Per our discussion, Ni7Cd6 has an ML-estimated Young's modulus of 102 GPa.

Per our discussion, Ba1.56Sr0.44ZnWO6 has an ML-estimated band gap of 3.66 electron volts.

Per our discussion, Sb0.47Bi0.53SeI has an ML-estimated band gap of 1.52 electron volts.

Per our discussion, C12Cl3.4S4H4Br0.6O2 has an ML-estimated thermal conductivity k of 2.96 W/m·K.

Per our discussion, Cr0.05Ti0.95B2 has an ML-estimated modulus of rigidity of 240 GPa.

Per our discussion, AsH5 has an ML-estimated melting temperature of 160 kelvin.

Per our discussion, Ho2Sn4N6C has an ML-estimated bulk modulus B of 94 GPa.

Per our discussion, La0.98Bi0.02F3 has an ML-estimated band gap of 8.04 electron volts.

Per our discussion, Ba4Te7 has an ML-estimated band gap of 2.16 electron volts.

Per our discussion, Al1.8Sb0.2IBrO2 has an ML-estimated band gap of 3.49 electron volts.

Per our discussion, Zn2.16HfAl0.84 has an ML-estimated formation enthalpy of -0.41 eV/atom.

Per our discussion, Si2Pd1.7Cu0.3Yb has an ML-estimated Debye temperature of 293 K.